# Machine-learning estimates for materials that may not exist (not calculations)

ML-r²SCAN+U predicts that SrPtAs2O5 in Cm, no. 8 (remark: without LO-TO splitting) has a highest Γ-point phonon frequency of 825 1/cm.

ML-r2SCAN meta-GGA gives TbNi4Sn in Cmmm, no. 65 (remark: without LO-TO splitting) a highest Γ-point phonon frequency of 290 1/cm.

ML-HSEsol predicts that CuY3Cl3 in P4/mmm (remark: without LO-TO splitting) has a highest Γ-point phonon frequency of 253 1/cm.

ML-r2SCAN meta-GGA gives CaAl3(BO3)4 in R32, no. 155 (remark: without LO-TO splitting) a highest Γ-point phonon frequency of 1310 1/cm.

ML-r²SCAN+U gives Sr14La2Zr2In7Cu7O35 in P-1, no. 2 (remark: without LO-TO splitting) a highest Γ-point phonon frequency of 710 1/cm.

ML-r²SCANh predicts that LaNbOP2 in P1, no. 1 (remark: without LO-TO splitting) has a highest Γ-point phonon frequency of 614 1/cm.

ML-r2SCAN meta-GGA gives Ba2FeF8 in C2/m (remark: without LO-TO splitting) a highest Γ-point phonon frequency of 624 1/cm.

ML-r2SCAN meta-GGA predicts that CaBiTiO5 in P21/c, no. 14 (remark: without LO-TO splitting) has a highest Γ-point phonon frequency of 773 1/cm.